Estimates for ideal, clean interfaces

formula, theory, remark, work of separation [J/m²]
C15 ScNi2(100)/orthorhombic SrSi6N8(100), surrogate r2SCAN+rVV10, this method failed a lab check: work of separation, 3.67